ML-r²SCAN+rVV10 gives Sb9As3Se4S2 [C2/c, no. 15] a modulus of rigidity (G) of 18.8 GPa. ML-HSE06 + spin-orbit coupling predicts that Hg0.25Mg0.75S0.75Se0.25/GaAs0.875P0.125 on GaAs(001) (remark: this method failed a lab check) has a valence band offset (Hg0.25Mg0.75S0.75Se0.25 relative to GaAs0.875P0.125) of -1.49 eV. ML-r2SCAN predicts that CoNiN [Pm] has a ΔH_f of 0.09 eV per atom. ML-r²SCANh gives Bi4Nb2O11 [P-1] an ε_s of 70. ML-r2SCAN gives Sc3Al7Cu4 [I422, no. 97] a bulk elastic modulus of 104 GPa. ML-r2SCAN predicts that the (110) facet of verbeekite (PdSe2) has a γ_surf of 0.55 J/m2. an ML model of a learned potential predicts that glassy S0.47Ge0.39As0.14 has a ρ_mass of 3.53 g/cm³. an ML model of a learned potential predicts that amorphous La51Sb29Ti20 oxide has a ρ_mass of 5.37 g/cm³. ML-r2SCAN predicts that ordered SrBaErIn0.5Al0.5 [P4mm, no. 99] has a modulus of rigidity (G) of 14.8 GPa. ML-r2SCAN gives the (11-22) facet of LaAlTeO6 [P-6c2, no. 188] (from the bulk band edges) an IP of 7.40 eV. ML-r²SCAN+rVV10 gives C6H16I2SnP2 [C2/c] a hole effective mass of 3.5 m_0. ML-r²SCAN+rVV10 predicts that Ba8Li2Ir3Pt [P-6m2, no. 187] has a ΔH_f of -0.22 eV per atom. ML-r2SCAN predicts that BaGa2(P2O7)2 [P-1] has an orientation-averaged linear expansion coefficient α(300 K) of 7.8 10⁻⁶/K. ML-r2SCAN gives La3FeMn5 [P-62m, no. 189] a predicted E_g of 0.00 eV. ML-r2SCAN gives the (001) surface of LiAg3Ir2O6 [C2/m] an electron work function of 4.17 eV. ML-r²SCAN+rVV10 gives Ba4H9FeN2O2S [C2/m, no. 12] a hole effective mass of 10.0 m_0. ML-r2SCAN gives Ta9Al3B9Sb2As4 [Imm2, no. 44] a bulk elastic modulus of 135 GPa. ML-r²SCAN+rVV10 with HSE06 band edges gives a BaZnOS(010) [Cmcm]/GaSb(110) [F-43m] junction a valence band offset (BaZnOS relative to GaSb) of -2.28 eV. ML-r²SCAN+rVV10 predicts that Cu2ZnSnSe4(100) [I-4] on Zr5Al3C(10-11) [P6_3/mcm], lattice match 3 (remark: this method failed a lab check) has a work of separation W_sep of 2.67 J/m2. ML-r²SCAN+rVV10 gives ordered Rb1.5Na0.5AgSb [Pm, no. 6] a hole effective mass of 2.41 m_0. ML-r2SCAN gives Ge and Mo on each other's sites in MoGeC [Cmcm] (charge: 0) a defect formation energy E_form of a closely spaced antisite pair of 4.41 eV. ML-r²SCAN+rVV10 with HSE06 band edges predicts that a Ca3BiN(110) [Pm-3m]/BaTiO3(210) [P4mm] junction has a valence band offset (Ca3BiN relative to BaTiO3) of 3.42 eV. ML-r2SCAN gives LuAlO3 [P6_3cm, no. 185] an ε_elec from r2SCAN of 3.54. ML-r²SCAN with HSE06 band edges predicts that PtSn2 on top of F-terminated diamond(111) (remark: this method failed a lab check) has a Φ_Bn of 0.85 eV. ML-r2SCAN predicts that glassy Si0.54Al0.38Ti0.08O1.81 (remark: a learned potential made the glass) has an energy of formation per atom of -2.99 eV per atom. ML-HSE06 gives C on the S site in HfS2 [P-3m1, no. 164] (remark: further charges may be stable) a charge-state transition level (0/-) referenced to the VBM of 0.73 eV. ML-r²SCAN+rVV10 predicts that the (103) facet of Ir4Ti5 [Immm, no. 71] has an electron work function of 3.98 eV. ML-r2SCAN gives Al2GaFe14Cu [Cmmm] a plasma frequency of 4.67 eV. ML-r2SCAN predicts that Nb2P4O15 [P21] has a ΔH_f of -2.56 eV per atom. ML-HSE06 predicts that MnSeO3 [P2_1/c, no. 14] has a clamped-ion dielectric permittivity ε(∞) of 3.18. ML-r2SCAN predicts that Y3RuRh2 [Cmmm, no. 65] has a predicted E_g of 0.00 eV. ML-r2SCAN gives amorphous As52Zn40Zr8 oxide (remark: a learned potential made the glass) a total dielectric constant (electronic + ionic) of 11.3.